A fitted model's guesses for possibly hypothetical materials.

Calculations on Pt3Sn(111) in contact with HfO2(001) (baddeleyite type) with ML-r2SCAN+rVV10 with HSE06 band edges yield an n-type barrier height of 2.17 eV.
With ML-r2SCAN+rVV10 with HSE06 band edges, we obtain for Al3Sc(111) in contact with SiO2(100) (rutile type) an n-type barrier height of 2.45 eV.
Calculations on Be(0001) on PbF2(110) (fluorite structure) with ML-r2SCAN+rVV10 with HSE06 band edges yield an n-type barrier height of 2.46 eV.
With ML-r2SCAN+rVV10 with HSE06 band edges, we obtain for CuZn(110) in contact with SiO2(100) (rutile type) an n-type barrier height of 2.44 eV.
With ML-r2SCAN+rVV10 with HSE06 band edges, we obtain for Tl(0001) in contact with rock salt-structured KCl(001) an n-type barrier height of 2.54 eV.
With ML-r2SCAN+rVV10 with HSE06 band edges, we obtain for W(110) in contact with Ca-terminated orthorhombic perovskite-structured CaZrO3(010) an n-type barrier height of 1.24 eV.
With ML-r2SCAN+rVV10 with HSE06 band edges, we obtain for Pt3Sn(111) on Sc2O3(110) (bixbyite structure) an n-type barrier height of 2.87 eV.
With ML-r2SCAN+rVV10 with HSE06 band edges, we obtain for CuPd(110) in contact with rhombohedral trifluoride-structured AlF3(10−10) an n-type barrier height of 2.66 eV.